Estimates only: a machine-learned model predicted what each named method would give, and no value below is a calculation or measurement. Some random noise has been added.

Within estimated r2SCAN, the energy of segregation (dopant at the optimal interface site minus dopant in the semiconductor) for the Hf interstitial in the interfacial region of BeAu (relaxed from COD 1510595)/Si(111) (remark: an idealized interface) comes to -2.2 eV.
With the estimated r2SCAN functional, the segregation energy per dopant atom for the N-on-Si substitution at the plane of contact between V₃Ge and Si(100) (remark: an idealized interface) works out to about -3.41 eV.
The short answer is that the estimated r2SCAN solute segregation energy (energy with the dopant at its preferred interface site less that with it in the semiconductor) for a substitutional In atom at the junction of Hf₃Si₂ and Ge(111) (remark: an idealized interface) is -1.18 eV.
In this work, the best-site segregation energy (interface minus semiconductor interior) for one Li atom in an interstitial position in the interfacial region of CrGe/Si(111) (remark: an idealized interface) at the estimated r2SCAN level is -0.1 eV.
The table lists the estimated r2SCAN interface segregation energy (referenced to the dopant inside the semiconductor, negative if the best interface site attracts it) for one Au atom in an interstitial position located at the Ge(100)/Ni₂Ga₃ (relaxed from COD 7221118) boundary (remark: an idealized interface) as about -2.6 eV.
Our estimated r2SCAN estimate of the energy of segregation (dopant at the optimal interface site minus dopant in the semiconductor) for the a-CaO/Si(100) interface with N substituting for Si (remark: an idealized interface; a learned potential made the glass) is -2.1 eV.
The dopant segregation energy (best interface site relative to the semiconductor interior, negative if the interface is preferred) that estimated r2SCAN assigns to one Li atom in an interstitial position at an interface site in the HfGe/Si(111) stack (remark: an idealized interface) is about -0.68 eV.
The predicted segregation energy for NbGe₂ on SiGe(110) with an extra Nb atom between lattice sites at the interface (remark: an idealized interface), using estimated r2SCAN, is -2.9 eV.
The short answer is that the estimated r2SCAN segregation energy per dopant atom for Mg occupying one Si site at an interface site in the Au₅Sn/SiGe(110) stack (remark: an idealized interface) is -1.7 eV.
In the estimated r2SCAN description of the Al interstitial placed at the PtGe (MnP type)-on-Si(100) interface (remark: an idealized interface), the energy of segregation (dopant at the optimal interface site minus dopant in the semiconductor) is -2.9 eV.
The predicted minimum segregation energy (interface minus semiconductor interior, at the most favourable site) for the Hf_i defect at an interface site in the a-ScTaO₄/Si(100) stack (remark: an idealized interface; a learned potential made the glass), using estimated r2SCAN, is -2.9 eV.
The table lists the estimated r2SCAN interface segregation energy (lowest-energy interface site minus semiconductor bulk site) for PdTe₂ (relaxed from COD 2004955) on SiGe(110) with a single Te atom replacing Si at the interface (remark: an idealized interface) as -1.7 eV.
